CaMnSe2 [P3m1], Bi on Se's site, in the growth that favours it most by ML-r2SCAN with HSE06 band edges (remark: further charges may be stable) => formation energy with the Fermi level at midgap 1.6 eV
Bi₂Mg₂Ca [P3̄m1], samarium-for-magnesium substitution, at the chemical potential limit most favorable to the defect by ML-r2SCAN with HSE06 band edges (remark: further charges may be stable) => formation energy with the Fermi level at midgap 1.1 eV
Th₂Se₅ [Pbcn], antimony-for-selenium substitution, at the chemical potential limit most favorable to the defect by ML-r2SCAN with HSE06 band edges (remark: further charges may be stable) => formation energy with the Fermi level at midgap 1.7 eV
Rb3Ba2US6 [C2/m], N on S's site, in the growth that favours it most by ML-r2SCAN+rVV10 with HSE06 band edges (remark: further charges may be stable) => formation energy with the Fermi level at midgap 2.7 eV